Machine-learning estimates, not calculations

{"formula": "ZnFe2O4(110) grown on K2S(110)", "xc": "ML-estimated r2SCAN+rVV10", "interfacial work of separation [J/m²]": 0.99}
{"formula": "Sr(001)/ilmenite-structured MgTiO3(10−14) interface", "xc": "ML-estimated r2SCAN+rVV10", "remark": "this method failed a lab check: a work of adhesion's change between two substrates", "interfacial work of separation [J/m²]": 0.99}
{"formula": "P63/mcm Hf5Si3(10-10) on Pnnm RuAs2(010)", "xc": "ML-estimated r2SCAN+rVV10", "remark": "this method failed a lab check: work of separation", "interfacial work of separation [J/m²]": 3.1}
{"formula": "Li(110)/Y-terminated aluminium diboride-structured YB2(0001) interface", "xc": "ML-estimated r2SCAN+rVV10", "remark": "this method has passed no lab check, and failed one on pairs that react", "interfacial work of separation [J/m²]": 1.4}
{"formula": "SrTl(110) grown on SrGd2O4(001)", "xc": "ML-estimated r2SCAN+rVV10", "remark": "this method failed a lab check: work of separation", "interfacial work of separation [J/m²]": 1.04}
{"formula": "I4/mmm WSi2(001) on P63/mmc Sr(10-10)", "xc": "ML-estimated r2SCAN+rVV10", "interfacial work of separation [J/m²]": 2.4}
{"formula": "AgScSe2(0001) grown on Ge(111)", "xc": "ML-estimated r2SCAN+rVV10", "interfacial work of separation [J/m²]": 1.05}
{"formula": "Hf(0001)/FeB-structured HfSi(210) interface", "xc": "ML-estimated r2SCAN+rVV10", "remark": "this method has passed no lab check, and failed one on pairs that react", "interfacial work of separation [J/m²]": 3.9}
{"formula": "HfSi(110) grown on NiB(010)", "xc": "ML-estimated r2SCAN+rVV10", "interfacial work of separation [J/m²]": 2.54}
{"formula": "Fm-3m Fe3Al(110) on P4/mmm SrNb4O6(001)", "xc": "ML-estimated r2SCAN+rVV10", "interfacial work of separation [J/m²]": 1.8}
{"formula": "CuAu(101) on NbN(110) (rock salt structure)", "xc": "ML-estimated r2SCAN+rVV10", "remark": "this method has passed no lab check, and failed one on pairs that react", "interfacial work of separation [J/m²]": 2.8}
{"formula": "zinc-blende BN(100) grown on rhombohedral GeTe(11-20)", "xc": "ML-estimated r2SCAN+rVV10", "interfacial work of separation [J/m²]": 0.98}
{"formula": "LuPd(100) grown on WO3(001)", "xc": "ML-estimated r2SCAN+rVV10", "remark": "this method failed a lab check: work of separation", "interfacial work of separation [J/m²]": 2.64}
{"formula": "TiC(100) grown on ZnSb(001)", "xc": "ML-estimated r2SCAN+rVV10", "remark": "this method failed a lab check: work of separation", "interfacial work of separation [J/m²]": 0.99}
{"formula": "CoSn(20-21) grown on CoPt(001)", "xc": "ML-estimated r2SCAN+rVV10", "interfacial work of separation [J/m²]": 3.44}
{"formula": "Sr(10-11) grown on RuAl(100)", "xc": "ML-estimated r2SCAN+rVV10", "interfacial work of separation [J/m²]": 2.53}